Values estimated by a neural network for known or invented materials (not first-principles results)

## Pu(NO2)3 [R3m]
ML-r²SCAN and PBEsol results
electronic permittivity: 4.05

## melt-quenched amorphous Hf0.66Y0.21Zr0.13O1.895
ML-r²SCAN+rVV10 results
remark: a learned potential made the glass
formation energy: -3.77 eV/atom

## cubic BaSnO3 (110) with an orthorhombic Co2Si (100) overlayer
ML-r²SCAN+rVV10 with HSE06 band edges results
remark: this method failed a lab check
electron barrier: -0.42 eV

## amorphous Ti-W-Ta-O (cation ratio Ti:W:Ta = 53:39:8)
ML-r²SCAN+rVV10 results
remark: a learned potential made the glass
density: 5.12 g/cm³

## Sr2Ca8Zn [C2/m]
ML-r²SCAN results
plasma frequency: 2.40 eV

## H9 Ra1 Tc1 [I-4]
ML-r²SCAN results
hole mass: 3.4 m_e

## Au2 Mn1 Rh3 V1 Zr2 [Pc]
ML-r²SCAN results
plasma frequency: 2.34 eV

## AlAs (110)/ReSi interface
ML-r²SCAN with HSE06 band edges results
remark: this method failed a lab check
electron barrier: 0.83 eV

## cubic Lu2O3 (100)/hexagonal Mg (0001)
ML-r²SCAN+rVV10 results
remark: this method failed a lab check
work of separation: 1.33 J/m²

## Cu1 F2 N2 [C2/m]
ML-r²SCAN+rVV10 results
energy of formation: -1.13 eV/atom

## Na3 Pa1 Se4 [P2/c], As_Se
an ML model of the study of a defect (r²SCAN, against HSE06's band edges) results
remark: further charges may be stable
defect's formation energy in mid-gap, under the growth that favours it: 1.09 eV

## Cu4 Ge3 Sn6 V3 [P-62m]
ML-r²SCAN results
remark: without LO-TO splitting
top optical phonon: 269 cm-1

## Ac1 B3 O6 [C2/c]
ML-HSE results
energy of formation: -2.90 eV/atom

## melt-quenched amorphous Ta0.72La0.28O2.22
ML-r²SCAN with HSE06's shift results
remark: a learned potential made the glass; this method failed a lab check
predicted Tauc gap: 4.85 eV

## Al2 Pa1 Si1 [P4/mmm]
ML-r²SCAN results
shear modulus: 70 GPa

## tetragonal Ag4SiO4 (110) with a cubic FeCo (110) overlayer
ML-r²SCAN+rVV10 with HSE06 band edges results
remark: this method failed a lab check
electron barrier: 0.54 eV